Output of a DFT surrogate for materials that may not exist (not calculations):

Compound  Space group  System  Functional  Remark  (+1/0) level relative to the valence band maximum [eV]
monoclinic BeSiAsP  Cc  O_{P}  ML-r2SCAN with HSE06 band edges  further charges may be stable  1.0
Sr2GaNbO6  Fm-3m  Fe on Nb's site  ML-r2SCAN with HSE06 band edges  further charges may be stable  1.0
orthorhombic Ca₄Te₃O  Pmn2₁  Oᵢ  ML-DD-RSH-CAM  further charges may be stable  0.7
tetragonal K₂MgH₄  I4/mmm  Cu_{Mg}  ML-hybrid DFT (HSE06)  further charges may be stable  2.4
orthorhombic Ba₃Ti₂Ag₆SnSe₆S₆  Pmn2₁  V_{S}  ML-DD-RSH-CAM  further charges may be stable  0.7
monoclinic Zn₄(F₂S₆)₃  C2/m  V_{F}  ML-r2SCAN+rVV10 with HSE06 band edges  further charges may be stable  0.7
monoclinic Tl₂MoO₆  P2₁/c  V_{O}  ML-r2SCAN with HSE06 band edges  further charges may be stable  2.2
Tl2ZrO5  Cmcm  O vacancy  ML-hybrid DFT (HSE06)  further charges may be stable  2.0